Task: estimate the ML-DFT-HSE06 result for Na3ZrF7 (Cm).
Answer: clamped-ion dielectric permittivity ε(∞) 1.93